Estimates for ideal, clean interfaces

compound & method & remark & work of separation [J/m^2] \\
\hline
TiO2 (101) [I41/amd] with a hexagonal LaGa2 (0001) overlayer & surrogate r2SCAN+rVV10 & this method failed a lab check: work of separation & 2.1 \\
hexagonal Zr3Al3C5 (0001) with a body-centered tetragonal In (101) overlayer & surrogate r2SCAN+rVV10 & - & 1.8 \\
cubic GaSb (110) with a cubic ZrRu (100) overlayer & surrogate r2SCAN+rVV10 & this method failed a lab check: work of separation & 2.9 \\
Y (0001)/thortveitite-structured Y2Si2O7 (111) & surrogate r2SCAN+rVV10 & this method failed a lab check: a work of adhesion's change between two substrates & 1.6 \\
PbFCl-type CaHBr (001) with a rhombohedral NaRhO2 (10-14) overlayer & surrogate r2SCAN+rVV10 & - & 0.3 \\
Cu3Au (111)/Mn5Si3-structured Ti5Si3 (10−10) & surrogate r2SCAN+rVV10 & this method has passed no lab check, and failed one on pairs that react & 3.2 \\
orthorhombic MoP2 (010) with a hexagonal Ta2AlC (0001) overlayer & surrogate r2SCAN+rVV10 & - & 3.3 \\
hexagonal Ru (10-10) with a hexagonal VB2 (10-12) overlayer & surrogate r2SCAN+rVV10 & - & 4.9 \\
Pm-3m ZrIr3(100) on I41/amd BaCu2O2(001) & surrogate r2SCAN+rVV10 & this method failed a lab check: work of separation & 2.7 \\
tetragonal Ba2ZrO4 (001) with a cubic GaAs (100) overlayer & surrogate r2SCAN+rVV10 & - & 1.1 \\
monoclinic As2Te3 (100) with a fcc Au (110) overlayer & surrogate r2SCAN+rVV10 & this method failed a lab check: work of separation & 0.9 \\
Cu (001)/wurtzite-structured AlN (10−10) & surrogate r2SCAN+rVV10 & this method failed its lab check & 2.2 \\
monoclinic HfS3 (001) with a rhombohedral KDyS2 (10-14) overlayer & surrogate r2SCAN+rVV10 & - & 0.3 \\
Fm-3m ThGe(100) on Pa-3 PdAs2(100) & surrogate r2SCAN+rVV10 & - & 2 \\
Cmcm ScGe(111) on P-3m1 Tm2O2S(0001) & surrogate r2SCAN+rVV10 & this method failed a lab check: work of separation & 1.5 \\
Fm-3m TaC(100) on Pbcn FeAl3Si2(100) & surrogate r2SCAN+rVV10 & - & 1.7 \\